Estimated by a model fitted to DFT

At the ML-predicted r2SCAN+rVV10 level, cubic RbAu(110) on antifluorite K2Te(110) shows a work of separation of 0.5 J/m².
According to ML-predicted r2SCAN+rVV10, orthorhombic Sr2Nb2O7(010) on cubic ZrOS(100) has a work of separation of 1.66 J/m².
At the ML-predicted r2SCAN+rVV10 level, Fm-3m ThN(111) on Pm-3n Nb3Te(111) shows a work of separation of 3.06 J/m².
According to ML-predicted r2SCAN+rVV10, marcasite-type NiSb2(010) on scheelite-type CaZnF4(101) (remark: this method failed a lab check: work of separation) has a work of separation of 0.41 J/m².
According to ML-predicted r2SCAN+rVV10, orthorhombic Ir2Si(001) on monoclinic Pd5B2(100) has a work of separation of 3.24 J/m².
According to ML-predicted r2SCAN+rVV10, cubic LuRh2(111) on cubic YN(100) (remark: this method failed a lab check: work of separation) has a work of separation of 1.98 J/m².
According to ML-predicted r2SCAN+rVV10, D019 Ti3Al(0001) on tetragonal MnAl(001) has a work of separation of 4 J/m².
At the ML-predicted r2SCAN+rVV10 level, P213 CoSi(111) on P6/mmm FeSn(0001) shows a work of separation of 3.59 J/m².
According to ML-predicted r2SCAN+rVV10, hexagonal Ti2InN(0001) on rhombohedral RbLuSe2(0001) (remark: this method failed a lab check: work of separation) has a work of separation of 0.38 J/m².
According to ML-predicted r2SCAN+rVV10, trigonal TiSe2(0001) on hexagonal TaB2(10-12) has a work of separation of 1.52 J/m².
At the ML-predicted r2SCAN+rVV10 level, trigonal Ta2C(0001) on monoclinic CaGa4O7(100) (remark: this method failed a lab check: work of separation) shows a work of separation of 3.27 J/m².
According to ML-predicted r2SCAN+rVV10, orthorhombic Zr3AlN(001) on tetragonal SrGa4(101) has a work of separation of 2.56 J/m².